Estimates, from a fitted model

ML-estimated melting point [K]:
CrSb3: 1025
MgAs: 1315
K2O3: 735
Pb7I2F12 (P-6, #174): 860
Ni3Ga2S2: 1087
AlNiC2: 1574
N0.99Ga0.01: 99.6
SrGeAs2: 1229
C18Cl19Cs: 540
Zn(IO4)2: 660
SrMg(SiO3)2: 1678
Ba2CeO4: 2000
Cd7F12Br2: 1200
TePO5: 986
SnAs2: 813
Sr6Hf2Sn5: 1528